Machine-learning estimates, not calculations

ML-r2SCAN+rVV10 gives Cmcm TaB(001) on R-3m CuRhO2(01-12) (remark: this method failed a lab check: work of separation) a W_sep of 3.56 J/m2.
ML-r2SCAN+rVV10 predicts that P63/mmc Co(10-11) on I4/mmm Pt2Si(101) has a W_sep of 3.12 J/m2.
ML-r2SCAN+rVV10 predicts that the MgO(100)/BP(110) interface has a W_sep of 0.45 J/m2.
ML-r2SCAN+rVV10 predicts that the YGe3(010)/AlB2-type YSi2(10-11) interface has a W_sep of 1.9 J/m2.
ML-r2SCAN+rVV10 predicts that the Ge(110)/BaSnO3(110) interface has a W_sep of 1.64 J/m2.
ML-r2SCAN+rVV10 gives the NbSb2(001)/SiO2(110) (I-42d) interface (remark: this method failed a lab check: work of separation) a W_sep of 1.87 J/m2.
ML-r2SCAN+rVV10 gives the LaSn3(110)/CoSi2(111) interface a W_sep of 1.98 J/m2.
ML-r2SCAN+rVV10 gives the WN(0001)/AlF3(10-11) interface (remark: this method failed a lab check: work of separation) a W_sep of 1.39 J/m2.
ML-r2SCAN+rVV10 gives Pm-3m RuAl(100) on P-3m1 PtSe2(0001) a W_sep of 2.46 J/m2.
ML-r2SCAN+rVV10 predicts that P63/mmc Ti(10-11) on P63/mmc Os(0001) has a W_sep of 5.91 J/m2.
ML-r2SCAN+rVV10 predicts that the Na2Se(111)/rhombohedral Ga2O3(0001) interface has a W_sep of 1.75 J/m2.
ML-r2SCAN+rVV10 gives the ZrS2(0001)/RbO(011) interface a W_sep of 0.44 J/m2.
ML-r2SCAN+rVV10 predicts that Pm-3m Pd3Sn(110) on P-4m2 Ga2AsP(100) [zincblende (110)] (remark: this method failed a lab check: work of separation) has a W_sep of 2.23 J/m2.
ML-r2SCAN+rVV10 gives Cu3Au(111) on CaF2(110) (fluorite structure) (remark: this method failed a lab check: a work of adhesion's change between two substrates) a W_sep of 0.55 J/m2.
ML-r2SCAN+rVV10 predicts that La(001)/NiGe(111) (MnP structure) (remark: this method has passed no lab check, and failed one on pairs that react) has a W_sep of 2.73 J/m2.
ML-r2SCAN+rVV10 gives the RbLuSe2(10-14)/Ho2O2Se(01-11) interface a W_sep of 0.57 J/m2.
ML-r2SCAN+rVV10 predicts that the PdHg(110)/cubic ZnS(110) interface (remark: this method failed a lab check: work of separation) has a W_sep of 0.69 J/m2.
ML-r2SCAN+rVV10 gives the BP(111)A/Ca2Pt3O8(0001) interface a W_sep of 2.9 J/m2.
ML-r2SCAN+rVV10 gives Ti(0001)/TiO2-terminated BaTiO3(001) (cubic perovskite structure) (remark: this method failed a lab check: a work of adhesion's change between two substrates) a W_sep of 3.52 J/m2.
ML-r2SCAN+rVV10 predicts that the PdS(110)/CdF2(110) interface has a W_sep of 0.41 J/m2.
ML-r2SCAN+rVV10 gives the NiSb2(010)/ThO2(111) interface (remark: this method failed a lab check: work of separation) a W_sep of 0.47 J/m2.
ML-r2SCAN+rVV10 gives the HfRu(100)/ZrRh3(100) interface a W_sep of 5.73 J/m2.
ML-r2SCAN+rVV10 predicts that Pnnm PtO2(010) on Cmce KO(111) has a W_sep of 1.02 J/m2.
ML-r2SCAN+rVV10 gives the cubic GeTe(110)/LiCl(100) interface a W_sep of 0.25 J/m2.
ML-r2SCAN+rVV10 predicts that the Cu(110)/BaBiO3(10-1) interface (remark: this method failed a lab check: work of separation) has a W_sep of 2.08 J/m2.
ML-r2SCAN+rVV10 predicts that the Re(10-10)/CoGa(110) interface has a W_sep of 4.08 J/m2.
ML-r2SCAN+rVV10 predicts that the AlTi4N3(0001)/RuB2(100) interface has a W_sep of 4.93 J/m2.
ML-r2SCAN+rVV10 predicts that the YGe3(010)/ZnAl2O4(100) interface (remark: this method failed a lab check: work of separation) has a W_sep of 3.05 J/m2.
ML-r2SCAN+rVV10 gives the Cr3C2(101)/Nb2AlC(0001) interface a W_sep of 5.26 J/m2.
ML-r2SCAN+rVV10 gives the NbIr(110)/Zr3Ge(100) interface a W_sep of 4.49 J/m2.
ML-r2SCAN+rVV10 predicts that the TiSi2(021) (Cmcm)/Ag(110) interface has a W_sep of 1.97 J/m2.
ML-r2SCAN+rVV10 gives the Hf2Si(001)/PdSb2(100) interface a W_sep of 3.45 J/m2.